None of the values below was calculated or measured; each is a machine-learned estimate of what the named method would yield. Some random noise has been added.

The table lists the estimated HSE06 complex binding energy (neutral defects, energy cost of separating the pair) for the N–Cu complex (N_Se–Cu_i) in SeZn as 2.7 eV.
If you need the Eb for neutral pair from neutral constituents (positive means attraction) for a complex of a nitrogen monovacancy and an interstitial platinum atom in sinoite (disilicon dinitride oxide), estimated HSE06 gives 6.7 eV.
With estimated HSE06, the binding energy (neutral defects, positive means attraction) for the C–N complex (C_Si–N_O) in zircon-type ZrSiO4 is 0.46 eV.
The E$_{bind}$ (positive = bound) for neutral pair from neutral constituents for a bismuth–selenium defect pair (Bi$_\text{O}$–Se$_\text{O}$) in rutile (TiO$_{2}$), according to estimated HSE06, is 1.8 eV.
The estimated HSE06 value of the association energy for neutral pair from neutral constituents (> 0 is attractive) for a vacancy of As next to Pd on In's site in CuAu-I ordered InGaAs2 (P-4m2, an ordered alloy) is 0.66 eV.
For a system consisting of the vacancy–nitrogen complex (V_{F}–N_{i}) in cubic CaF2, the estimated HSE06 binding energy (positive if they attract) (between neutral defects) is 5.81 eV.
Density functional theory with estimated HSE06 puts the pair binding strength (energy by which the neutral pair lies below its separate neutral constituents) for B on the Te sublattice and Be at a site normally held by Te on neighbouring sites in 1L-MoTe2 at about 0.6 eV.
As for a Zr–Ca defect pair (Zr_i–Ca_Ge) in quartz-type germanium oxide, the pair binding energy (> 0 is attractive) for neutral defects with estimated HSE06 comes out at 8.6 eV.
The estimated HSE06 prediction for the association energy for neutral defects (positive = bound) of the H–N complex (H_i–N_Se) in 2H-tungsten diselenide is 2.4 eV.
The estimated HSE06 number for the association energy (neutral defects, energy released on pairing) of the Na-Sc pair (Na_i–Sc_i) in zincblende zinc selenide (F-43m, #216) is about 0.6 eV.
In the case of B_i–W_i in GaAs (gallium monoarsenide), the Eb (neutral pair from neutral constituents, energy released on pairing) from estimated HSE06 is 2.2 eV.
For Au at a site normally held by Mo as a nearest neighbour of an added Mn atom on top of the layer in 1L-MoS2, the estimated HSE06 binding energy (separated minus paired, all defects neutral) is 4.4 eV.
The estimated HSE06 number for the binding energy (positive if they attract) (between neutral defects) of As on O's site next to S on O's site in rutile GeO2 (P42/mnm) is 1.0 eV.
Going by estimated HSE06, the association energy (neutral defects, energy released on pairing) for C on O's site next to Re on Zr's site in monoclinic ZrO2 (P21/c) should be 2.5 eV.
Property: binding energy E_b for neutral pair from neutral constituents (positive = bound); system: a manganese interstitial defect next to an oxygen vacancy in rhombohedral lanthanum aluminum oxide (R-3c); estimated HSE06 value: about 2.7 eV.
What does estimated HSE06 give for the binding energy (positive if they attract) (between neutral defects) of interstitial Co adjacent to interstitial N in AlAs? about 2.75 eV.
